Formula, Space group, Method, Hole effective mass mh* [m_0]
Cs2RbCdH5, "I4/mcm, no. 140", ML-r²SCAN, 1.01
NiH10As4O16, "P-1, no. 2", ML-r²SCAN, 17.0
C25H28Hf2O12P2, "P1, no. 1", ML-r2SCAN+rVV10, 12.4
Hg3ZrSe2Cl6, "P21/c, no. 14", ML-r2SCAN+rVV10, 2.95